Learned estimates of DFT results for real and hypothetical materials:

orthorhombic Bi2Mo3O12 (Pba2)
functional: ML-r2SCAN
remark: without LO-TO splitting
highest phonon wavenumber at q = 0 (without LO–TO splitting): 982 cm^-1